Estimated by a model fitted to DFT

crystal	functional	remark	ideal work of separation [J/m2]
P4mm PbTiO₃(100)/Cmc2₁ Si₂N₂O(100) junction	surrogate r²SCAN+rVV10	-	1.3
P4₁2₁2 SiO₂(100)/Pnna GeAsSe(001) junction	surrogate r²SCAN+rVV10	-	0.1
Pnma Sb₂Se₃(101)/F-43m AlAs(110) junction	surrogate r²SCAN+rVV10	-	0.8
Fm-3m Al(111) on Fd-3m HfMo2(110)	surrogate r²SCAN+rVV10	-	4.2
P63/mmc Zn(0001) on Pnma PtSi(011)	surrogate r²SCAN+rVV10	-	1.6
P-31m Ta₂N(10-10)/Pm-3m ScPd₃(100) junction	surrogate r²SCAN+rVV10	-	3.7
Imm2 Cu₂GeTe₃(101)/Fm-3m LaMg₃(100) junction	surrogate r²SCAN+rVV10	-	2.1
F-43m GaAs(110)/Pnma BaCu₂Se₂(100) junction	surrogate r²SCAN+rVV10	-	1.2
P6₃/mmc Mo₂GaC(0001)/P4/nmm CuMnAs(001) junction	surrogate r²SCAN+rVV10	-	4.4
P-3m1 SiTe₂(01-11)/P-3m1 Ce₂N₂Se(01-11) junction	surrogate r²SCAN+rVV10	this method failed a lab check: work of separation	1.2
R-3m CdCN₂(01-12)/F-43m AlP(110) junction	surrogate r²SCAN+rVV10	-	0.7
C2/m TiO(201) on Pmc21 AlInN2(110) [wurtzite (10-10)]	surrogate r²SCAN+rVV10	this method failed a lab check: work of separation	2.4